Within ML-r2SCAN meta-GGA, Al4Cu3NiY2 (P-4m2) is found to have a second-order elastic constant C66 of 44 GPa.

Sn2AuGeSi (C2) was studied in ML-r2SCAN meta-GGA, where its second-order elastic constant C66 equals 29 GPa.

Within ML-r2SCAN+rVV10, Bi9HgInSr8Ba4 (I4/mmm) is found to have a second-order elastic constant C66 of 21 GPa.

Within ML-r2SCAN+rVV10 and r2SCAN, CuZn8Mg2LaTe2Se10 (P1) is found to have a second-order elastic constant C66 of 25 GPa.

BaSr2Ni9Pd10 (Ibam) was studied in ML-r2SCAN meta-GGA, where its second-order elastic constant C66 equals 48 GPa.

Within ML-r2SCAN+U, ZnCoO3 (P-1) is found to have a second-order elastic constant C66 of 85 GPa.

Within ML-r2SCAN meta-GGA, SrMnVP2 (I-4m2) is found to have a second-order elastic constant C66 of 48 GPa.

Within ML-r2SCAN+rVV10, Ag2CdSnTe2Se2 (Fmm2) is found to have a second-order elastic constant C66 of 5 GPa.

ZnSi2Al2O8 (P-1) was studied in ML-r2SCAN meta-GGA, where its second-order elastic constant C66 equals 46 GPa.

Ca2KH3P2O8F2 (C2/m) was studied in ML-r2SCAN meta-GGA, where its second-order elastic constant C66 equals 29 GPa.

CuAg18Bi3Au2 (Imma) was studied in ML-r2SCAN meta-GGA, where its second-order elastic constant C66 equals 26 GPa.

La6AgGa (I4/mmm) was studied in ML-r2SCAN meta-GGA, where its second-order elastic constant C66 equals 20 GPa.

Mg7Hf (I4/mmm) was studied in ML-r2SCAN meta-GGA, where its second-order elastic constant C66 equals 40 GPa.

Within ML-r2SCAN+rVV10 and r2SCAN, SnCdZn2Se3S (Cm) is found to have a second-order elastic constant C66 of 11 GPa.

Na2FeN4H8 (Amm2) was studied in ML-r2SCAN meta-GGA, where its second-order elastic constant C66 equals 11 GPa.

Within ML-r2SCAN meta-GGA, ordered ScTe0.8Se0.2 (C2/m) is found to have a second-order elastic constant C66 of 39 GPa.

CaAs2N4 (Cc) was studied in ML-r2SCAN meta-GGA, where its second-order elastic constant C66 equals 36 GPa.

Cd2Sr2As3 (C2/m) was studied in ML-r2SCAN+rVV10, where its second-order elastic constant C66 equals 31 GPa.

Within ML-r2SCAN meta-GGA, AlHfCu (P4/nmm) is found to have a second-order elastic constant C66 of 84 GPa.

SrSc2YIr (I4mm) was studied in ML-r2SCAN meta-GGA, where its second-order elastic constant C66 equals 24 GPa.

Within ML-r2SCAN meta-GGA, Zn8Zr3Ba4S6 (Fmm2) is found to have a second-order elastic constant C66 of 32 GPa.

Within ML-r2SCAN meta-GGA, Sb4SiO8 (C2/m) is found to have a second-order elastic constant C66 of 23 GPa.

Cs2Te5S8O2 (P212121) was studied in ML-r2SCAN+rVV10, where its second-order elastic constant C66 equals 7 GPa.

Within ML-r2SCAN meta-GGA, NbSF3 (P212121) is found to have a second-order elastic constant C66 of 17 GPa.

Within ML-r2SCAN meta-GGA, CoY3C (Cmmm) is found to have a second-order elastic constant C66 of 31 GPa.

Ni5GeTe2 (I4/mmm) was studied in ML-r2SCAN+rVV10, where its second-order elastic constant C66 equals 56 GPa.

Within ML-r2SCAN meta-GGA, In2BeAg2S5 (Cm) is found to have a second-order elastic constant C66 of 16 GPa.

Ca6Ag2Zn (Fmmm) was studied in ML-r2SCAN meta-GGA, where its second-order elastic constant C66 equals 18 GPa.

Within ML-r2SCAN meta-GGA, Ba3Al2P4O16 (C2/c) is found to have a second-order elastic constant C66 of 37 GPa.

Ir2Cu2Y (Immm) was studied in ML-r2SCAN meta-GGA, where its second-order elastic constant C66 equals 72 GPa.

Bi2Sn2K (Cmmm) was studied in ML-r2SCAN+rVV10, where its second-order elastic constant C66 equals 10 GPa.

AuAl2Ba (Cmcm) was studied in ML-r2SCAN meta-GGA, where its second-order elastic constant C66 equals 24 GPa.